arsenene monolayer/Fe (100)
functional: ML-r2SCAN+rVV10
W_ad (unrelaxed): 2.8 J m⁻²

GaTe monolayer/CoSi2 (111)
functional: ML-r2SCAN+rVV10
W_ad (unrelaxed): 0.3 J m⁻²

monolayer BiOBr on TaN(110)
functional: ML-r2SCAN+rVV10
W_ad (unrelaxed): 1.6 J m⁻²

monolayer SnO on HfTe2
functional: ML-r2SCAN+rVV10
W_ad (unrelaxed): 0.2 J m⁻²

InSe monolayer/Pd (100)
functional: ML-r2SCAN+rVV10
W_ad (unrelaxed): 1.4 J m⁻²

MoTe2 monolayer/CoSi2 (111)
functional: ML-r2SCAN+rVV10
W_ad (unrelaxed): 0.4 J m⁻²

HfSe2 monolayer/Al (111)
functional: ML-r2SCAN+rVV10
W_ad (unrelaxed): 0.5 J m⁻²

SnSe monolayer/Cr (110)
functional: ML-r2SCAN+rVV10
W_ad (unrelaxed): 4.1 J m⁻²

ZrNCl monolayer/Pd (100)
functional: ML-r2SCAN+rVV10
W_ad (unrelaxed): 0.6 J m⁻²

GaS monolayer/TiSe2
functional: ML-r2SCAN+rVV10
W_ad (unrelaxed): 0.2 J m⁻²

PtS2 monolayer/TiC (100)
functional: ML-r2SCAN+rVV10
W_ad (unrelaxed): 0.7 J m⁻²

monolayer MoTe2 on VSe2
functional: ML-r2SCAN+rVV10
W_ad (unrelaxed): 0.3 J m⁻²

monolayer GeSe on Y(0001)
functional: ML-r2SCAN+rVV10
W_ad (unrelaxed): 4.3 J m⁻²

HfS2 monolayer/TaC (100)
functional: ML-r2SCAN+rVV10
W_ad (unrelaxed): 1.0 J m⁻²

antimonene monolayer/Co (10-10)
functional: ML-r2SCAN+rVV10
W_ad (unrelaxed): 2.3 J m⁻²

phosphorene monolayer/Ir (110)
functional: ML-r2SCAN+rVV10
W_ad (unrelaxed): 5.1 J m⁻²

SnS2 monolayer/TiSe2
functional: ML-r2SCAN+rVV10
W_ad (unrelaxed): 0.2 J m⁻²

GeSe monolayer/NiSi2 (111)
functional: ML-r2SCAN+rVV10
W_ad (unrelaxed): 1.1 J m⁻²

BiOI monolayer/W (100)
functional: ML-r2SCAN+rVV10
W_ad (unrelaxed): 1.2 J m⁻²

PtS2 monolayer/Nb (110)
functional: ML-r2SCAN+rVV10
W_ad (unrelaxed): 5.1 J m⁻²

SnS monolayer/RuO2 (110)
functional: ML-r2SCAN+rVV10
W_ad (unrelaxed): 1.9 J m⁻²

WSSe monolayer (Se side down)/ZrC (100)
functional: ML-r2SCAN+rVV10
W_ad (unrelaxed): 0.5 J m⁻²

BiOBr monolayer/PdBi2
functional: ML-r2SCAN+rVV10
W_ad (unrelaxed): 0.3 J m⁻²

ZrS2 monolayer/CoSi2 (110)
functional: ML-r2SCAN+rVV10
W_ad (unrelaxed): 0.8 J m⁻²